Learned estimates of DFT results for known or invented materials (not first-principles results)

ZnCa4O5 [C2/m]; ML-r2SCAN meta-GGA (remark: without LO-TO splitting); highest Γ-point phonon frequency 515 cm⁻¹
Cs3Ni2Se4 [P-1]; ML-HSEsol (remark: without LO-TO splitting); highest Γ-point phonon frequency 292 cm⁻¹
Ba5Ra2O5(O2)2 [P-1]; ML-r2SCAN meta-GGA (remark: without LO-TO splitting); highest Γ-point phonon frequency 807 cm⁻¹
Ag5In3 [C2/c]; ML-r2SCAN meta-GGA (remark: without LO-TO splitting); highest Γ-point phonon frequency 161 cm⁻¹
YTiSi [P4/nmm]; ML-r2SCAN meta-GGA (remark: without LO-TO splitting); highest Γ-point phonon frequency 340 cm⁻¹
Zn2Be11S12 [C2]; ML-r2SCAN meta-GGA (remark: without LO-TO splitting); highest Γ-point phonon frequency 670 cm⁻¹
K2MgGeO4 [I-4]; ML-r2SCAN meta-GGA (remark: without LO-TO splitting); highest Γ-point phonon frequency 785 cm⁻¹
SrCaAl4O8 [R-3]; ML-HSE06 hybrid DFT (remark: without LO-TO splitting); highest Γ-point phonon frequency 967 cm⁻¹
Li2TiWO6 [Aem2]; ML-r2SCAN meta-GGA (remark: without LO-TO splitting); highest Γ-point phonon frequency 912 cm⁻¹
Sr2ZnTaO6 [C2/m]; ML-r2SCAN meta-GGA (remark: without LO-TO splitting); highest Γ-point phonon frequency 777 cm⁻¹
BaSiSe3 [Pnma]; ML-r2SCAN meta-GGA (remark: without LO-TO splitting); highest Γ-point phonon frequency 486 cm⁻¹
Zn25Se3S2O20 [C2]; ML-r2SCAN+rVV10 (remark: without LO-TO splitting); highest Γ-point phonon frequency 567 cm⁻¹
Ba2MnUO6 [I4/mmm]; ML-r2SCAN+U (remark: without LO-TO splitting); highest Γ-point phonon frequency 710 cm⁻¹
AlSiSe [R-3m]; ML-r2SCAN meta-GGA (remark: without LO-TO splitting); highest Γ-point phonon frequency 499 cm⁻¹
PbNb2O8 [P31m]; ML-r2SCAN meta-GGA (remark: without LO-TO splitting); highest Γ-point phonon frequency 1034 cm⁻¹
K3Ce(PO4)2 [P2_1/m]; ML-r2SCAN+U (remark: without LO-TO splitting); highest Γ-point phonon frequency 1111 cm⁻¹